Values estimated by a neural network (not simulated directly):

* Sb(0001) on Ca-ended CaZrO3(010) (orthorhombic perovskite structure): ML-r²SCAN+rVV10 with HSE06 band edges Φ_Bn 3.28 eV
* CuPd(110) coating on Nb2O5(100) (B-type pentoxide type): ML-r²SCAN+rVV10 with HSE06 band edges Φ_Bn 0.46 eV
* Ir(111) on Si3N4(10−10) (β-silicon nitride structure): ML-r²SCAN+rVV10 with HSE06 band edges Φ_Bn 3.98 eV
* Rh(001) on Li2SiO3(100) (lithium metasilicate structure): ML-r²SCAN+rVV10 with HSE06 band edges Φ_Bn 3.35 eV
* Ir(001) coating on PbF2(110) (fluorite type): ML-r²SCAN+rVV10 with HSE06 band edges Φ_Bn 2.92 eV
* Fe(110) coating on Sc2O3(110) (bixbyite type): ML-r²SCAN+rVV10 with HSE06 band edges Φ_Bn 1.91 eV
* Ir(111) coating on KTaO3(110) (cubic perovskite type): ML-r²SCAN+rVV10 with HSE06 band edges Φ_Bn 0.14 eV
* Pd(001) coating on LiF(001) (rock salt type): ML-r²SCAN+rVV10 with HSE06 band edges Φ_Bn 6.48 eV